Estimates from a network trained on simulations

Fm-3m Co2MnSi(110) on Pm-3m PaS(110)
functional: ML-r2SCAN+rVV10
remark: this method failed a lab check
work of separation: 2.8 J m⁻²

Mg3SeS2 (C2/c)
functional: ML-r2SCAN+rVV10
remark: without LO-TO splitting
highest Γ-point phonon frequency: 350 cm⁻¹

Pt (Fm-3m), dilute Mg solute
functional: ML-r2SCAN
enthalpy of dissolution of the solute from its elemental form: -2.6 eV

Cs2VO2(PO4) (P21/c)
functional: ML-r2SCAN
shear modulus of elasticity: 9 GPa

YNi deposited on 6H-SiC (000-1)
functional: ML-r2SCAN with HSE06 band edges
remark: this method failed a lab check
barrier height Φ_Bn: 1.5 eV

LaCu2 deposited on AlSb (001)
functional: ML-r2SCAN with HSE06 band edges
remark: this method failed a lab check
barrier height Φ_Bn: 0.6 eV

BeC3Ca2N6 (R-3m), (0001) surface, from the bulk band edges
functional: ML-r2SCAN
ionization energy: 5.5 eV

YC2 deposited on CdTe (001)
functional: ML-r2SCAN with HSE06 band edges
remark: this method failed a lab check
barrier height Φ_Bn: 0.0 eV

TiOs on Ge(001)
functional: ML-r2SCAN
interface energy: 1.3 J m⁻²

Fm-3m TiN(100) on Imma MgB7(010)
functional: ML-r2SCAN+rVV10 with HSE06 band edges
remark: this method failed a lab check
barrier height Φ_Bn: 1.1 eV

CdHf gate on a-ZrO2
functional: ML-r2SCAN
remark: a learned potential made the glass
unrelaxed work of separation: 2.2 J m⁻²

In0.125Ga0.875As0.375P0.625/GaP heterojunction, strained to GaAs (001)
functional: ML-HSE06 + spin-orbit coupling
remark: this method failed a lab check
E_c(second layer) - E_c(first layer): -0.2 eV

Co3MoO9Pt (R-3)
functional: ML-r2SCAN
formation energy: -1.3 eV/atom

Au4Cu3Ni (Cmcm), pair of Ni_Au and Au_Ni antisite defects, charge: 0
functional: ML-r2SCAN
formation energy of a pair of neighbouring anti-site defects: 0.1 eV

single-layer WS2 in contact with ZrSiS
functional: ML-r2SCAN+rVV10 with HSE06 band edges
remark: this method failed a lab check
barrier height Φ_Bn: 1.1 eV

Ba-doped HfO2 glass (9 cation % Ba)
functional: ML-r2SCAN
remark: a learned potential made the glass
zero-frequency dielectric constant: 18

film of Sn (100) on ZrSi (111) (FeB type)
functional: ML-r2SCAN+rVV10
remark: this method failed a lab check
work of separation: 1.7 J m⁻²

Fe4VW (F-43m)
functional: ML-r2SCAN
estimated energy band gap: 0.0 eV

CF2Y2 (P-1)
functional: ML-r2SCAN+rVV10
remark: without LO-TO splitting
highest Γ-point phonon frequency: 641 cm⁻¹

Li2S4W (P-42m)
functional: ML-r2SCAN
B_0: 12 GPa

Al-Zr-Pb-Ta-O glass (cation ratio Al:Zr:Pb:Ta = 74:9:9:8)
functional: ML-r2SCAN
remark: a learned potential made the glass
zero-frequency dielectric constant: 12

AgI6MnTlV (Pnma)
functional: ML-r2SCAN+U+rVV10
effective mass (holes): 2.7 m_e

Y2CuSi (Amm2)
functional: ML-PBEsol + spin-orbit coupling
electron-phonon resistivity at 300 K: 74 micro-ohm cm

film of TiAl (101) on Mg-ended KMgF3 (001) (cubic perovskite type)
functional: ML-r2SCAN+rVV10 with HSE06 band edges
barrier height Φ_Bn: 3.6 eV

LiIn6Si (R-3m), (01-15) surface
functional: ML-r2SCAN+rVV10
E_surf: 0.6 J m⁻²

Ca5Si3 deposited on InGaP2 (110)
functional: ML-r2SCAN
interface energy: -0.7 J m⁻²

Zr23.8Al6.4Hf5.3O58.1N6.5 glass
functional: ML-r2SCAN+rVV10
remark: a learned potential made the glass
energy of formation ΔE_f: -3.4 eV/atom

Al-Si-Ta-La-O glass (cation ratio Al:Si:Ta:La = 67:14:12:7)
functional: ML-r2SCAN+rVV10
remark: a learned potential made the glass
energy of formation ΔE_f: -3.2 eV/atom

InRhY6Zn2Zr6 (Cmm2)
functional: ML-r2SCAN
plasma frequency ω_p: 2.0 eV

AlBe2SbTe2 (Cc), Mg dopant on an Al site
functional: an ML model of the study of a defect (r2SCAN+rVV10, against HSE06's band edges)
remark: further charges may be stable
mid-gap defect formation energy in the most favourable chemical-potential limit: 0.3 eV

ordered W0.5Mo0.5TeSe (P-6m2), Mn dopant on a Mo site
functional: ML-DD-RSH-CAM
remark: further charges may be stable
ε(0/+) − E_v: 0.1 eV

AuCsMgSe2 (Cmme)
functional: ML-r2SCAN+rVV10
average electron effective mass: 0.4 m_e